Hf3Zr2Ni2 [C2/m, No. 12] was studied in ML-DFT-r2SCAN, where its interband ε2 (3 eV) equals 15.3. Within ML-DFT-r2SCAN, Sr2TbCu4SbP4 [P-3m1, No. 164] is found to have an interband ε2 (3 eV) of 10.8. Sm2Ru2Sn [C2/c, No. 15] was studied in ML-DFT-r2SCAN, where its interband ε2 (3 eV) equals 16.4. Within ML-DFT-r2SCAN, NbP4 [P2_1/c, No. 14] is found to have an interband ε2 (3 eV) of 13.7. Within ML-DFT-r2SCAN, CeLa2ZrSb2 [I4mm] is found to have an interband ε2 (3 eV) of 11.3. Within ML-DFT-r2SCAN, HfVIn2 [P4/mmm, No. 123] is found to have an interband ε2 (3 eV) of 15.7. Within ML-DFT-r2SCAN, Y5Zr2Ti3FeNi [I4/mmm, No. 139] is found to have an interband ε2 (3 eV) of 14.0. Within ML-DFT-r2SCAN, Hf4GaC2N [P-6m2, No. 187] is found to have an interband ε2 (3 eV) of 11.6. YSc6Ga5Ag8Ru2 [C222] was studied in ML-DFT-r2SCAN, where its interband ε2 (3 eV) equals 13.6. ZnCa5Se4 [Pm-3m] was studied in ML-DFT-r2SCAN, where its interband ε2 (3 eV) equals 1.35. Sr2Ag3ZnSn4 [P-4m2, No. 115] was studied in ML-DFT-r2SCAN, where its interband ε2 (3 eV) equals 14.1. Ca3AmFe4Ge7 [Amm2, No. 38] was studied in ML-DFT-r2SCAN, where its interband ε2 (3 eV) equals 12.5. Y2Pt3CuGa4 [P-4m2, No. 115] was studied in ML-DFT-r2SCAN, where its interband ε2 (3 eV) equals 7.37. Within ML-DFT-r2SCAN, MgPtCuIn [F-43m, No. 216] is found to have an interband ε2 (3 eV) of 13.7. Within ML-DFT-r2SCAN, ScHfAu4 [C2/m, No. 12] is found to have an interband ε2 (3 eV) of 14.1. Within ML-r²SCAN+rVV10, Y3ScSb5 [P63/mcm] is found to have an interband ε2 (3 eV) of 15.7.